# Predictions of a model fitted to DFT for known or invented materials

Q: What does ML-r²SCAN+rVV10 give for Al2O3(0001) (R-3c)/LiBr(110) (Fm-3m) (remark: this method failed a lab check)?
A: The work of separation is 1.14 J/m².

Task: estimate the ML-DFT-r2SCAN result for orthorhombic Au3Bi3Cs2Na4 [Imm2, no. 44].
Answer: hole mass 0.56 m_e

Task: estimate the ML-DFT-r2SCAN result for La3BeZn3Co2Ni2 [Pmn21].
Answer: bulk modulus 74 GPa

Task: estimate the ML-DFT-r2SCAN result for the (110) face of orthorhombic Ga3La2Pd4 [Cmce, no. 64].
Answer: adsorption energy of CH3 by r2SCAN 0.35 eV

Q: What does ML-DFT-r2SCAN give for the a-SiO2/a-HfO2 heterostructure with a ternary oxide interlayer of 75 cation% Tb and 25 cation% Y (remark: a learned potential made the glass; this method failed a lab check; the HfO2 is largely crystalline)?
A: The threshold shift is -0.409 V.

Q: What does ML-DFT-r2SCAN give for orthorhombic P4Sn3 [Pnma, no. 62] (temperature: 300)?
A: The mean lattice thermal conductivity with one isotope of each element at 300 K by the Boltzmann equation in r2SCAN is 12.4 W/(m K).

Q: What does ML-DFT-r2SCAN give for monoclinic C3Cr4Ge3Mo2 [C2/c, no. 15]?
A: The plasma frequency is 2.25 eV.

Task: estimate the ML-HSE06 + SOC result for the interface of InAlN (31.25% In) with ZnO on GaN(10−10) (remark: this method failed a lab check).
Answer: hole barrier from the first layer into the second -0.15 eV

Q: What does ML-r²SCAN+rVV10 give for orthorhombic NiSr4Zn3 [Pmm2, no. 25]?
A: The shear modulus is 12.6 GPa.

Task: estimate the ML-r²SCAN+U result for a neutral V_Ni center in orthorhombic CaNi3O6 [Fmmm, no. 69] (Ni-rich).
Answer: formation energy 4.67 eV

Task: estimate the ML-evGW0 result for triclinic Bi8Cs8S7Se8Te [P-1, no. 2].
Answer: predicted band gap 1.92 eV

Task: estimate the ML-r²SCAN+U result for the (201) face of orthorhombic iron vanadate [Pnma, no. 62] (from the bulk band edges).
Answer: ionization potential 8.20 eV

Task: estimate the ML-DFT-r2SCAN result for amorphous B17.4W12.2Si2.6O67.8 (remark: a learned potential made the glass).
Answer: static dielectric constant 6.42

Task: estimate the ML-DFT-r2SCAN result for a dilute Mn solute in Sn [Fd-3m].
Answer: heat of solution from its element 1.18 eV

Q: What does an ML model of the study of adsorption in HSE06 (starting from r²SCAN's structures) give for the (21-30) surface of TiSb [P63/mmc]?
A: The adsorption energy of H by HSE06 is -0.82 eV.

Q: What does an ML model of a dielectric-dependent hybrid + SOC give for the interface of β-Al1.25In0.5Ga0.25O3 with β-Al0.5In0.25Ga1.25O3 on β-Al0.75In0.5Ga0.75O3(010) (remark: this method failed a lab check)?
A: The hole barrier from the first layer into the second is -0.27 eV.